Estimated by a model fitted to DFT

When Ga diffusing interstitially in tetragonal zirconium oxide in P42/nmc (triply positive) is calculated with ML-r2SCAN, the migration barrier is 1.98 eV.

We ran surrogate HSE06 on the Al-Sr pair (Al_Si–Sr_Si) in beta-trisilicon tetranitride and found that its pair binding energy (positive = bound) for neutral defects is 0.93 eV.

When C on Si's site next to P on Si's site in diamond cubic Si in Fd-3m is calculated with estimated HSE06 (remark: shallow levels aren't counted), the donor level (+/0) above E_v is 0.66 eV.

We ran ML-predicted HSE06 on the As-C pair (As_Ga–C_N) in wurtzite gallium(III) nitride in P63mc and found that its pair binding energy (positive = bound) for As_Ga[2+] + C_N[-] → (As_Ga–C_N)[+] is 1.86 eV.

When the Li-Mn pair (Li_Hf–Mn_Hf) in monoclinic hafnium dioxide in P21/c is calculated with surrogate HSE06, the pair binding energy (positive = bound) for Li_Hf[-] + Mn_Hf[-] → (Li_Hf–Mn_Hf)[2-] is 0.94 eV.

We ran ML-HSE06 on Cd on Al's site next to Si on Al's site in alpha-Al2O3 in R-3c and found that its pair binding energy (positive = bound) for Cd_Al[-] + Si_Al[+] → (Cd_Al–Si_Al)[0] is 0.63 eV.

We ran ML-HSE06 on the F-Li pair (F_C–Li_i) in 4H-carborundum in P63mc (remark: shallow levels aren't counted) and found that its donor ionization energy (+/0) is 0.89 eV.

We ran ML-predicted HSE06 on the Ga-La pair (Ga_Zn–La_Ga) in indium gallium zinc oxide (InGaZnO4) in P2/m (ordered alloy phase) (remark: shallow levels aren't counted) and found that its double donor level (2+/+) above E_v is 0.02 eV.

When the Si-H pair (Si_La–H_i) in hexagonal lanthanum(III) oxide is calculated with ML-estimated HSE06 (remark: shallow levels aren't counted), the transition level (2+/0) above E_v is 3.14 eV.

We ran ML-estimated HSE06 on the Sc-Ta pair (Sc_Si–Ta_Si) in sinoite (disilicon dinitride oxide) (remark: shallow levels aren't counted) and found that its donor level (+/0) above E_v is 0.47 eV.

When Re migration by the vacancy mechanism in BAs in F-43m (zinc-blende, on B's site, paired with a vacancy of B, charge 0) is calculated with surrogate r2SCAN, the migration barrier is 3.5 eV.

We ran ML-estimated HSE06 on the In-O pair (In_W–O_Se) in 2H-tungsten(IV) selenide (remark: shallow levels aren't counted) and found that its acceptor ionization energy (0/-) is 0.18 eV.

When the Zr-C pair (Zr_Si–C_i) in low quartz (silicon dioxide) is calculated with ML-HSE06, the pair binding energy (positive = bound) for E_F at the VBM is 0.71 eV.

When Ru diffusing interstitially in wurtzite zinc(II) oxide in P63mc (singly positive) is calculated with ML-HSE06, the migration barrier is 0.86 eV.

We ran ML-estimated HSE06 on Fe at an interstitial site next to vanadium at an interstitial site in beta-gallia in C2/m (remark: shallow levels aren't counted) and found that its transition level (5+/4+) above E_v is 1.49 eV.

When Ag on Ti's site next to F on O's site in rutile TiO2 in P42/mnm is calculated with ML-HSE06, the pair binding energy (positive = bound) for Ag_Ti[3-] + F_O[+] → (Ag_Ti–F_O)[2-] is 0.36 eV.

When the Be-vacancy pair (Be_Ge–V_Si) in zinc blende Si0.5Ge0.5 (ordered alloy phase) is calculated with ML-estimated HSE06 (remark: shallow levels aren't counted), the acceptor level (0/-) below E_c is 0.78 eV.

When the Ge-vacancy pair (Ge_Al–V_As) in zinc blende aluminium arsenide is calculated with ML-HSE06 (remark: shallow levels aren't counted), the acceptor ionization energy (0/-) is 1.73 eV.

We ran estimated HSE06 on the Al-Ge pair (Al_Sc–Ge_Sc) in cubic scandium(III) oxide (remark: shallow levels aren't counted) and found that its transition level (+/-) above E_v is 4 eV.

We ran estimated r2SCAN on V_O-mediated As_O diffusion in bixbyite yttrium(III) oxide in Ia-3 (singly positive) and found that its migration barrier is 2.26 eV.

We ran surrogate HSE06 on the Ge-vacancy pair (Ge_Ga–V_P) in zinc blende gallium(III) phosphide in F-43m (remark: shallow levels aren't counted) and found that its acceptor ionization energy (0/-) is 1.64 eV.

When the P-Si pair (P_N–Si_Al) in wurtzite aluminium nitride is calculated with ML-predicted HSE06 (remark: shallow levels aren't counted), the transition level (+/-) below E_c is 0.42 eV.

We ran ML-estimated HSE06 on the As-Zr pair (As_In–Zr_In) in zinc blende indium(III) phosphide (remark: shallow levels aren't counted) and found that its double donor level (2+/+) above E_v is 0.49 eV.

When the B-Ni pair (B_C–Ni_C) in carbon (C) in Fd-3m is calculated with ML-HSE06 (remark: shallow levels aren't counted), the triple acceptor level (2-/3-) above E_v is 5.05 eV.